Neither calculated nor measured, every value below is a machine-learned model's estimate of what the named method would find. Some random noise has been added.

Note that the ML-HSE06 binding energy (drop in energy from two distant neutral defects to one neutral pair) for SiGe, ordered as zinc blende (the real alloy is random) containing Ca substituting for Ge and Sn at a site normally held by Ge as nearest neighbours is 0.4 eV.
ML-HSE06 | the nearest-neighbour pair of In substituting for Si and the Ru-on-Ge substitution in SiGe, ordered as zinc blende (the real alloy is random) | binding energy (separated minus paired, all defects neutral) | 0.1 eV
When a single Zn interstitial added to the MgV cluster in Ge is treated with ML-HSE06, the incremental binding energy (separate cluster and interstitial minus the combined complex, all neutral) is about 3.07 eV.
Note that the ML-HSE06 neutral complex binding energy for a single Mn atom replacing Ge as a nearest neighbour of a single Pd atom replacing Ge in Ge (Fd-3m) is about 0.3 eV.
The ML-HSE06 value of the interstitial detachment energy (cost of moving the added interstitial far from the cluster, all species neutral) for a cluster of four Te substituted next to a vacancy in germanium after capturing one Ta atom in an interstitial position is 0.9 eV.
The ML-HSE06 incremental binding energy (separate cluster and interstitial minus the combined complex, all neutral) for Co at an interstitial site attached to the vacancy-dopant cluster In4V in silicon is 1.63 eV.
Using ML-HSE06, we find that the total cluster binding energy for a monovacancy with two Mg and one Bi substituted in its first shell in silicon (remark: all defects neutral) is 5.8 eV.
For reference, the ML-HSE06 binding energy (energy released when two neutral defects form a neutral pair) for the nearest-neighbour pair of one Sb atom in place of a host Ge atom and the Zr interstitial in germanium is 0.5 eV.
For the neutral-state binding energy of the first-neighbour pair formed by interstitial Cu and a single Ni atom replacing Si in SiGe (F-43m), ML-HSE06 yields 1.71 eV.
In the case of a single Se3V defect in Si (Fd-3m) with Zn at an interstitial site attached, the sequential binding energy (energy with which the preformed neutral cluster holds one further neutral interstitial) from ML-HSE06 is about 2.7 eV.
What does ML-HSE06 give for the interstitial trapping energy (energy before capture minus energy after, neutral charge states throughout) of an interstitial Co atom held at the dopant-decorated vacancy AsV in Ge (Fd-3m)? 3.6 eV.
Within ML-HSE06, the total binding energy for the dopant-decorated vacancy Be3BiV in silicon (remark: all defects neutral) comes to 6.7 eV.
If ML-HSE06 is used for Si containing the Li_i defect and an interstitial Co atom as nearest neighbours, the resulting pair binding energy (energy of the isolated neutral defects minus that of the neutral pair) is 0.9 eV.
The value we adopt for the ML-HSE06 pair binding energy (energy of the isolated neutral defects minus that of the neutral pair) of O on the Ge sublattice and one F atom in place of a host Ge atom in adjacent positions in the SiGe, ordered as zinc blende (the real alloy is random) lattice is 1.1 eV.
ML-HSE06 puts the pairwise binding energy for an interstitial Nb atom in the first coordination shell of the Sr-on-Ge substitution in Ge (remark: all defects neutral) at 2.6 eV.
Method: ML-HSE06; property: complex binding energy (sum of the two neutral formation energies minus that of the neutral pair); structure: the Zn interstitial adjacent to the Sr-on-Ge substitution in Ge (Fd-3m); value: 2.6 eV.
Question: For the Co_Ge substitutional defect in the first coordination shell of Pd substituting for Si in SiGe, ordered as zinc blende (the real alloy is random) (remark: all defects neutral), what is the defect-pair binding energy in ML-HSE06? Answer: about 0.4 eV.
Q: What is the ML-HSE06 vacancy-dopant cluster binding energy (amount by which the neutral cluster lies below all its isolated neutral parts) for the S2TeV complex in Ge? A: 6.6 eV.
